ML-r2SCAN predicts that Ti3PbBa4O12 (Im-3m) has a me* of 0.6 mₑ. ML-r2SCAN+rVV10 predicts that amorphous Zn56Ga29W15 oxide (remark: a learned potential made the glass) has a Young's modulus of 78 GPa. ML-SCAN gives Al3Si3PbSe9S2 (I41md) a formation energy per atom of -0.8 eV/atom. ML-r2SCAN+rVV10 gives GeC3(01-1) (P1) a γ_surf of 0.8 J/m². ML-r2SCAN+U and HSE06 gives Ni2CuTeO6 (P1) an optical dielectric constant of 4.5. ML-r2SCAN+rVV10 gives ML ZrS3 supported on Ta(111) an unrelaxed work of separation W_sep of 6.5 J/m². ML-r2SCAN+U predicts that Ni3MgB4O10 (P1) has a compression modulus of 147 GPa. ML-r2SCAN+rVV10 gives the (1-10) surface of Lu2BiTeO6Cl3 (P21/m) an ionization energy of 7.2 eV. ML-r2SCAN+rVV10 with HSE06 band edges gives the Cmcm AgCuS(010)/Fd-3m Si(110) interface a band offset VBM(AgCuS) − VBM(Si) of -0.1 eV. ML-r2SCAN+U gives Mo2ZnF9 (P3m1) a predicted energy gap of 2.2 eV. ML-r2SCAN with HSE06's shift predicts that a-Si0.6Hf0.31Al0.09O1.955 (remark: a learned potential made the glass; this method failed a lab check) has a predicted optical band gap Eg from the Tauc plot of 6.2 eV. ML-r2SCAN predicts that the (010) surface of NbPS (Cccm) has an E_vac − EF of 5.3 eV. ML-r2SCAN+U gives Nb2V3Cr3S8O8 (P4bm) a me* of 6 mₑ. ML-r2SCAN predicts that HgAg2GeTe4 (I-4) has a κL (avg., isotopically pure, 300 K, r2SCAN-BTE) of 0.5 W/m-K. ML-r2SCAN predicts that Ga5RhU (P4/mmm) has a plasma energy of 3.3 eV. ML-r2SCAN+rVV10 predicts that Tl(0001) in contact with LaScO3(001) (remark: this method failed a lab check) has an interface separation energy of 0.6 J/m². ML-r2SCAN predicts that NbSn (P6/mmm) has a predicted energy gap of 0.0 eV. ML-DD-RSH-CAM predicts that a H interstitial defect in PdSi6F5 (Cmcm) (remark: further charges may be stable) has a trap level Et − Ev (0/1-) of 1.6 eV. ML-DD-RSH-CAM predicts that substitutional Cu on the Hf site in cubic HfP2O7 (Pa-3) (remark: further charges may be stable) has a trap level Et − Ev (0/1-) of 3.0 eV. ML-RPBE gives MnCa(10-11) (R-3m) a CO adsorption energy (RPBE) of -1.3 eV. ML-r2SCAN predicts that Sc4P14Pt3Rh21 (P-6) has a compression modulus of 212 GPa. ML-r2SCAN predicts that a Sc5Sn3 contact to In2AsP(110) has an interface energy E_int of -1.0 J/m². ML-r2SCAN predicts that Ca2Bi2S5 (P-1) has an optical dielectric constant of 7.4. ML-r2SCAN+rVV10 predicts that a film of Pnma TiSi(210) on P-3m1 CaMg2Bi2(0001) (remark: this method failed a lab check) has a work of separation per unit area of 1.1 J/m². ML-HSE06 gives substitutional Ga on the Si site in CdCu2SiSe2S2 (C2) (remark: further charges may be stable) a trap level Et − Ev (0/1-) of 0.1 eV. ML-HSE06 + spin-orbit coupling gives the interface of GaP0.6875As0.3125 with In0.125Al0.3125Ga0.5625As on a (001) GaAs substrate (remark: this method failed a lab check) a band offset CBM(In0.125Al0.3125Ga0.5625As) − CBM(GaAs0.3125P0.6875) of 0.0 eV. ML-r2SCAN+rVV10 gives ZnNH (I-42m) a me* of 0.3 mₑ. ML-r2SCAN predicts that the (0001) surface of Ti3B16O6N16 (P-3) has a γ_surf of 0.0 J/m². ML-r2SCAN+rVV10 predicts that amorphous lanthanum zirconium aluminum oxynitride (Zr/(La+Zr+Al) = 0.24, Al/(La+Zr+Al) = 0.21, N/(N+O) = 0.5) (remark: a learned potential made the glass) has a formation energy relative to the pure elements of -2.5 eV/atom. ML-r2SCAN predicts that PbAgCsF6 (P312) has a me* of 1.0 mₑ. ML-r2SCAN with HSE06 band edges gives a Pd5In3 contact to Si(110) (remark: this method failed a lab check) a Schottky barrier Φn of 0.6 eV. ML-r2SCAN predicts that GaAg4Ti5 (C2) has a formation energy per atom of -0.1 eV/atom.